Output of a DFT surrogate (not simulated directly)

[ML-r2SCAN+rVV10] SrAu2Bi(331) slab [Fm-3m]: electron work function = 3.60 eV
[ML-r²SCAN] Ba2SrSbO6 [Fm-3m]: estimated energy gap = 0.00 eV
[ML-r2SCAN+rVV10] a-Al-La-Bi-O (cation ratio Al:La:Bi = 60:31:9) (remark: a learned potential made the glass): E-modulus = 96 GPa
[ML-r2SCAN+rVV10] La2HgSn [Fm-3m], neutral point defect Va(Hg), Hg-rich: ΔEf = 1.04 eV
[ML-r²SCAN] ErPdCu [F-43m] (remark: without LO-TO splitting): ω_max(Γ) = 167 cm^-1
[ML-HSE06] LiAlP2Se6 [P-31c], (0001) surface, from the bulk band edges: VBM depth below vacuum = 6.47 eV
[ML-r²SCAN] As6SiTe2 [C2/m]: ωp = 2.12 eV
[ML-r2SCAN+rVV10] amorphous Ta83Si12Fe5 oxynitride with 27% N (remark: a learned potential made the glass): mass density = 7.68 g/cc